{"compound": "Sr2Ga2Ge2O(10-12) surface", "space_group": "P63/mmc, No. 194", "method": "ML-r2SCAN+rVV10", "ionisation energy [eV]": 3.6}
{"compound": "In2TeS", "space_group": "P3m1", "system": "(01-12) surface", "method": "ML-r2SCAN+rVV10", "ionisation energy [eV]": 5.3}
{"compound": "Sr2Mg3S5(301) surface", "space_group": "I4/mmm, No. 139", "method": "ML-r2SCAN+rVV10", "ionisation energy [eV]": 4.8}
{"compound": "ZnIn2Ni2O8(1-31) surface", "space_group": "P1, No. 1", "method": "ML-r2SCAN+U", "ionisation energy [eV]": 6.4}
{"compound": "Sc2SiO5(0001) surface", "space_group": "R-3, No. 148", "method": "ML-r2SCAN+rVV10", "ionisation energy [eV]": 6.1}
{"compound": "BaMn3S4", "space_group": "R-3m", "system": "(01-12) surface", "method": "ML-r2SCAN+rVV10", "ionisation energy [eV]": 4.5}
{"compound": "Ba4Al6Se10S3(100) surface", "space_group": "I-4, No. 82", "method": "ML-r2SCAN", "ionisation energy [eV]": 5.5}
{"compound": "MgO(100) surface", "space_group": "P42/mnm, No. 136", "method": "ML-r2SCAN+rVV10", "ionisation energy [eV]": 5.8}
{"compound": "NaAlO2(001) surface", "space_group": "Pbca, No. 61", "method": "ML-r2SCAN", "ionisation energy [eV]": 5.2}
{"compound": "LaBiO3", "space_group": "Pnma", "system": "(121) surface", "method": "ML-r2SCAN", "ionisation energy [eV]": 5.1}
{"compound": "CsAl5Te8(001) surface", "space_group": "P2, No. 3", "method": "ML-r2SCAN+rVV10", "ionisation energy [eV]": 2.9}
{"compound": "Sc8Cr7RuO24(201) surface", "space_group": "P-1, No. 2", "method": "ML-r2SCAN+U", "ionisation energy [eV]": 4.8}